Task: estimate the ML-GGA-PBEsol result for Sr6Mg23Sc2Ge2Bi3 (space group C2).
Answer: estimated band gap 0.0 eV